Ba₂BeO₃ in Pnma, native oxygen interstitial (Oᵢ) by ML-r²SCAN with HSE06 band edges (remark: further charges may be stable) -> transition level above valence band (+1/0) 0.49 eV
BaZrO₃ (barium zirconium oxide) in R-3c, niobium on the zirconium site (Nb_Zr) by ML-HSE06 (remark: further charges may be stable) -> transition level above valence band (+1/0) 3.83 eV
Cd₂ZnSe₂S in Cmc2₁, thulium on the zinc site (Tm_Zn) by ML-HSE06 (remark: further charges may be stable; 4f levels left out) -> transition level above valence band (+1/0) 2.02 eV
Ag₂MgSnS₄ in I-4, sulfur-site vacancy (V_S) by ML-r²SCAN with HSE06 band edges (remark: further charges may be stable) -> transition level above valence band (+1/0) 0.50 eV
Ag₂GaAlSe₄ in I-4, cadmium on the silver site (Cd_Ag) by ML-HSE06 (remark: further charges may be stable) -> transition level above valence band (+1/0) 1.89 eV
Ba₂Ti₄O₉F₂ in C2/m, cobalt on the titanium site (Co_Ti) by ML-HSE06 (remark: further charges may be stable) -> transition level above valence band (+1/0) 0.48 eV
LiB₁₃C₂ in Imma, nitrogen on the carbon site (N_C) by ML-r²SCAN with HSE06 band edges (remark: further charges may be stable) -> transition level above valence band (+1/0) 1.53 eV
ZrGe2S2O in Pmc21, V on Ge's site by ML-r²SCAN+rVV10 with HSE06 band edges (remark: further charges may be stable) -> transition level above valence band (+1/0) 0.24 eV
LiIn₅Se₈ in P-42m, arsenic on the selenium site (As_Se) by ML-HSE06 (remark: further charges may be stable) -> transition level above valence band (+1/0) 0.50 eV
K4WO5 in P-1, W vacancy by ML-HSE06 (remark: further charges may be stable) -> transition level above valence band (+1/0) 1.49 eV
CsSnBr₃ (caesium tin bromide) in Pnma, zinc on the tin site (Zn_Sn) by ML-r²SCAN with HSE06 band edges (remark: further charges may be stable) -> transition level above valence band (+1/0) 0.10 eV
La₄Al₂O₉ in P2₁/c, cobalt on the aluminum site (Co_Al) by ML-HSE06 (remark: further charges may be stable) -> transition level above valence band (+1/0) 1.24 eV
ZnSiO₃ (zinc metasilicate) in C2/c, chlorine on the oxygen site (Cl_O) by ML-r²SCAN with HSE06 band edges (remark: further charges may be stable) -> transition level above valence band (+1/0) 4.93 eV
K2NaScBi2 in Ibam, S on Bi's site by ML-r²SCAN with HSE06 band edges (remark: further charges may be stable) -> transition level above valence band (+1/0) 1.17 eV
AgScO2 in R-3m, Yb on Ag's site by ML-HSE06 (remark: further charges may be stable) -> transition level above valence band (+1/0) 2.91 eV
Li(NH₃)BH₄ (monoammine lithium borohydride) in Pnma, antimony on the nitrogen site (Sb_N) by ML-r²SCAN+rVV10 with HSE06 band edges (remark: further charges may be stable) -> transition level above valence band (+1/0) 2.53 eV
BAs (boron monoarsenide) in F-43m, sulfur on the arsenic site (S_As) by ML-DD-RSH-CAM (remark: further charges may be stable) -> transition level above valence band (+1/0) 1.64 eV
Ge₃N₄ (trigermanium tetranitride) in Fd-3m, gallium on the germanium site (Ga_Ge) by ML-HSE06 (remark: further charges may be stable) -> transition level above valence band (+1/0) 0.21 eV
CaAgP in P6₃/mmc, native calcium interstitial (Caᵢ) by ML-r²SCAN with HSE06 band edges (remark: further charges may be stable) -> transition level above valence band (+1/0) 0.60 eV
Li₂CdGeS₄ in I-4, germanium on the cadmium site (Ge_Cd) by ML-HSE06 (remark: further charges may be stable) -> transition level above valence band (+1/0) 1.66 eV
SrMgSi₂O₆ in C2/c, niobium on the silicon site (Nb_Si) by ML-r²SCAN with HSE06 band edges (remark: further charges may be stable) -> transition level above valence band (+1/0) 4.21 eV
Zn₅In₂S₈ in I-4m2, native indium interstitial (Inᵢ) by ML-r²SCAN with HSE06 band edges (remark: further charges may be stable) -> transition level above valence band (+1/0) 2.64 eV
MgSe (magnesium selenide) in Fm-3m, aluminum on the magnesium site (Al_Mg) by ML-r²SCAN with HSE06 band edges (remark: further charges may be stable) -> transition level above valence band (+1/0) 2.51 eV
BaS₄O₈(PO₄)₂ in I-42m, sulfur-site vacancy (V_S) by ML-HSE06 (remark: further charges may be stable) -> transition level above valence band (+1/0) 1.60 eV
AlF3 in Cmcm, interstitial Li by ML-HSE06 (remark: further charges may be stable) -> transition level above valence band (+1/0) 8.77 eV
YScO₂Se in P2₁/m, zirconium on the scandium site (Zr_Sc) by ML-r²SCAN with HSE06 band edges (remark: further charges may be stable) -> transition level above valence band (+1/0) 2.93 eV
Hg₂GeO₄ in Fddd, hydrogen in an interstitial position (Hᵢ) by ML-r²SCAN+rVV10 with HSE06 band edges (remark: further charges may be stable) -> transition level above valence band (+1/0) 2.29 eV
Sr2InTaO6 in C2/m, Li on Sr's site by ML-r²SCAN with HSE06 band edges (remark: further charges may be stable) -> transition level above valence band (+1/0) 0.77 eV
CaZn₃O₄ in Cm, magnesium on the calcium site (Mg_Ca) by ML-HSE06 (remark: further charges may be stable) -> transition level above valence band (+1/0) 0.45 eV
ZrTiO4 in P2/c, interstitial H by ML-DD-RSH-CAM (remark: further charges may be stable) -> transition level above valence band (+1/0) 4.37 eV
Ag₃VSe₃S in R3m, bromine on the selenium site (Br_Se) by ML-r²SCAN+rVV10 with HSE06 band edges (remark: further charges may be stable) -> transition level above valence band (+1/0) 0.34 eV
As₂O₃ (arsenious oxide) in P-1, arsenic on the oxygen site (As_O) by ML-r²SCAN+rVV10 with HSE06 band edges (remark: further charges may be stable) -> transition level above valence band (+1/0) 1.60 eV